Estimated by a model fitted to DFT

ML-r2SCAN gives vacancy-assisted diffusion of substitutional Sc on Si sites in 3C-carborundum (space group #216) (charge state -1) a migration barrier of 4.44 eV.